- monolayer PdS2 on As(0001): ML-r2SCAN+rVV10 unrelaxed work of separation W_sep 0.28 J/m2
- 1L-WSSe (Se side down)/Sb (0001) interface: ML-r2SCAN+rVV10 unrelaxed work of separation W_sep 0.25 J/m2
- 1L-ZrSe2/Tl (0001) interface: ML-r2SCAN+rVV10 unrelaxed work of separation W_sep 0.62 J/m2
- monolayer BiOBr on VTe2: ML-r2SCAN+rVV10 unrelaxed work of separation W_sep 0.23 J/m2
- 1L-SnS2/Cu3Au (111) interface: ML-r2SCAN+rVV10 unrelaxed work of separation W_sep 1.33 J/m2
- 1L-GeS/TiSe2 interface: ML-r2SCAN+rVV10 unrelaxed work of separation W_sep 0.32 J/m2
- monolayer HfS2 on As(0001): ML-r2SCAN+rVV10 unrelaxed work of separation W_sep 0.28 J/m2
- monolayer PtTe2 on VN(100): ML-r2SCAN+rVV10 unrelaxed work of separation W_sep 0.69 J/m2
- 1L-PtTe2/TaS2 interface: ML-r2SCAN+rVV10 unrelaxed work of separation W_sep 0.36 J/m2
- 1L-Sb2Te3/Pd (100) interface: ML-r2SCAN+rVV10 unrelaxed work of separation W_sep 2.36 J/m2
- 1L-MoSSe (Se side down)/AuAl2 (111) interface: ML-r2SCAN+rVV10 unrelaxed work of separation W_sep 0.58 J/m2
- 1L-PbI2/Pd (111) interface: ML-r2SCAN+rVV10 unrelaxed work of separation W_sep 1.11 J/m2
- monolayer ZrS2 on ZrSiTe: ML-r2SCAN+rVV10 unrelaxed work of separation W_sep 0.26 J/m2
- 1L-GeSe/ZrN (100) interface: ML-r2SCAN+rVV10 unrelaxed work of separation W_sep 1.27 J/m2
- 1L-MoSSe (S side down)/TiS2 interface: ML-r2SCAN+rVV10 unrelaxed work of separation W_sep 0.29 J/m2
- 1L-ZrS2/Pd (110) interface: ML-r2SCAN+rVV10 unrelaxed work of separation W_sep 1.80 J/m2
- 1L-GaSe/As (01-12) interface: ML-r2SCAN+rVV10 unrelaxed work of separation W_sep 0.30 J/m2
- monolayer Bi2Se3 on ZrSiS: ML-r2SCAN+rVV10 unrelaxed work of separation W_sep 0.30 J/m2
- monolayer ZrS2 on Au(111): ML-r2SCAN+rVV10 unrelaxed work of separation W_sep 0.62 J/m2
- 1L-phosphorene/Cu (110) interface: ML-r2SCAN+rVV10 unrelaxed work of separation W_sep 1.67 J/m2
- 1L-SnS/graphite interface: ML-r2SCAN+rVV10 unrelaxed work of separation W_sep 0.31 J/m2
- 1L-BiOCl/Ti3C2Cl2 interface: ML-r2SCAN+rVV10 unrelaxed work of separation W_sep 0.21 J/m2
- monolayer SnO on ZrN(100): ML-r2SCAN+rVV10 unrelaxed work of separation W_sep 0.93 J/m2
- 1L-WSe2/CoSi2 (110) interface: ML-r2SCAN+rVV10 unrelaxed work of separation W_sep 0.51 J/m2
- 1L-WSe2/In (101) interface: ML-r2SCAN+rVV10 unrelaxed work of separation W_sep 0.39 J/m2
- 1L-WSi2N4/RuO2 (110) interface: ML-r2SCAN+rVV10 unrelaxed work of separation W_sep 0.41 J/m2
- 1L-phosphorene/AuAl2 (111) interface: ML-r2SCAN+rVV10 unrelaxed work of separation W_sep 1.03 J/m2
- 1L-PtS2/Mo (111) interface: ML-r2SCAN+rVV10 unrelaxed work of separation W_sep 4.37 J/m2
- 1L-SnS2/TiSe2 interface: ML-r2SCAN+rVV10 unrelaxed work of separation W_sep 0.24 J/m2
- 1L-antimonene/Pt3Sn (111) interface: ML-r2SCAN+rVV10 unrelaxed work of separation W_sep 1.66 J/m2
- 1L-TiS3/W (110) interface: ML-r2SCAN+rVV10 unrelaxed work of separation W_sep 5.43 J/m2
- 1L-TiS3/graphite interface: ML-r2SCAN+rVV10 unrelaxed work of separation W_sep 0.33 J/m2